Surrogate-model predictions

Crystal & Space group & Case & Functional & Remark & Result \\
\hline
α-Al2O3 & - & mobile interstitial Ga in the -1 charge state & ML-predicted r2SCAN & - & migration barrier 1.72 eV \\
WS2 & - & P_i with charge +1, bulk 2H & surrogate r2SCAN & - & migration barrier 0.89 eV \\
wurtzite GaN & - & extra, interstitial beryllium atom next to interstitial gallium & surrogate HSE06 & - & binding energy when E_F lies at the valence band's top -2.05 eV \\
zinc-blende ZnTe & - & Fe on the Zn site paired with a Zn vacancy [-3] & estimated r2SCAN & - & long-range migration barrier 1.24 eV \\
monoclinic HfO2 & - & single N atom replacing O and Si substituting for O on neighbouring sites & ML-HSE06 & - & pair binding energy for a Fermi level at the conduction band's bottom -0.33 eV \\
4H-SiC & P63mc & 1NN complex of Ga at a site normally held by C with substitutional F on the C site & ML-HSE06 & - & binding energy (positive if they attract) (F_C(0) + Ga_C(-1) → F_C–Ga_C(-1)) 1.35 eV \\
rhombohedral LaAlO3 & R-3c & Cl on O's site next to Lu on La's site & ML-HSE06 & shallow levels aren't counted & thermodynamic charge transition level (+3/+2) from the valence band 0.06 eV \\
wurtzite AlN & - & Ge-on-Al substitution as a nearest neighbour of the Be interstitial & ML-HSE06 & - & charge-conserving binding energy for Ge_Al(+1) + Be_i(+2) → Ge_Al–Be_i(+3) -1.24 eV \\
InP & - & 0 state of Ge in interstitial configuration, zinc-blende & ML-r2SCAN & - & migration energy 0.79 eV \\
TiO2 & P42/mnm & interstitially diffusing P with charge +3, rutile & ML-predicted r2SCAN & - & migration barrier 1.38 eV \\
InGaZnO4 & P2/m & W substituting for In and Ta substituting for Zn on neighbouring sites, an ordered alloy & surrogate HSE06 & shallow levels aren't counted & +4/+3 level below the conduction band minimum 0.79 eV \\
cubic diamond (C) & - & single S atom replacing C and substitutional F on the C site side by side & ML-predicted HSE06 & - & binding energy (positive if they attract) (F_C(-1) + S_C(0) → F_C–S_C(-1)) 7.13 eV \\
zinc-blende GaP & - & interstitial Fe next to interstitial O & surrogate HSE06 & - & binding energy of the +1 complex 0.34 eV \\
beta-Si3N4 & P63/m & one Cr atom in an interstitial position directly beside the Na_i defect & ML-estimated HSE06 & shallow levels aren't counted & location of ε(0/-1) above the valence band edge 4.58 eV \\
hexagonal La2O3 & - & F_O-Ga_O pair & estimated HSE06 & - & fixed-charge binding energy (q = +1) 0.29 eV \\
Si & - & diffusion of interstitial vanadium, q = +1 & ML-estimated r²SCAN & - & migration barrier 1.23 eV \\
GaAs & - & diffusing P interstitials [0], zinc-blende & ML-r2SCAN & - & migration barrier 0.7 eV \\
In0.5Ga0.5As, with In and Ga in alternate (001) planes (the real alloy is mostly random) & - & Mo on In's site next to interstitial Na & ML-HSE06 & shallow levels aren't counted & transition level above valence band (+2/+1) 0.25 eV \\
wurtzite BeO & - & Y atom occupying a Be site beside B substituting for Be & estimated HSE06 & - & complex binding energy with E_F at mid-gap -0.31 eV \\
2H-MoS2 & P63/mmc & P on S's site next to interstitial F & estimated HSE06 & shallow levels aren't counted & thermodynamic charge transition level (-1/-2) from the valence band 0.43 eV \\
diamond-cubic Ge & Fd-3m & Bi replacing a Ge atom beside Au replacing a Ge atom & estimated HSE06 & - & energy released by the reaction Au_Ge(-2) + Bi_Ge(+1) → Au_Ge–Bi_Ge(-1) 0.83 eV \\
HfZrO4 & Pc & nearest-neighbor pair of an Y_Hf substitution and B substituting for Zr, an ordered alloy & ML-predicted HSE06 & - & association energy for B_Zr(+1) + Y_Hf(-1) → B_Zr–Y_Hf(0) 1.27 eV \\
monoclinic ZrO2 & - & substitutional Sc on the Zr site immediately neighbouring an interstitial O atom & ML-HSE06 & shallow levels aren't counted & 0/-1 level relative to the VBM 1.3 eV \\
α-SnO & - & nearest-neighbor pair of the Sn vacancy and substitutional Si on the Sn sublattice & ML-predicted HSE06 & - & pair binding energy at total charge 0 0.5 eV \\
rutile GeO2 & P42/mnm & Sc at a Ge site next to interstitial K & surrogate HSE06 & shallow levels aren't counted & +1/0 charge-state transition energy above the VBM 0.25 eV \\
BN & - & Cu_int, q = +2, hexagonal & ML-estimated r2SCAN & - & diffusion barrier 0.25 eV \\
C-type Sc2O3 & - & B on Sc's site next to Si on Sc's site & ML-estimated HSE06 & shallow levels aren't counted & -2/-3 ionization level above the VBM 5.48 eV \\
Y3Al5O12 & Ia-3d & vanadium migration by the interstitial mechanism, garnet, charge +5 & surrogate r2SCAN & - & migration barrier 1.41 eV \\
antiferrodistortive SrTiO3 & - & vacancy on the oxygen site beside zinc at a titanium site & ML-estimated HSE06 & - & complex binding energy with E_F at mid-gap 0.45 eV \\
MgO & Fm-3m & N on O's site next to P on Mg's site & estimated HSE06 & - & Fermi-level-dependent binding energy at mid-gap 2.71 eV \\
Ta & Im-3m & Hf_Ta + V_Ta complex, bcc & surrogate r2SCAN & - & long-range migration barrier 0.99 eV \\
cubic In2O3 & - & nearest-neighbour pair of C occupying one O site and an interstitial Ni atom & estimated HSE06 & - & Fermi-level-dependent binding energy at mid-gap -1.9 eV \\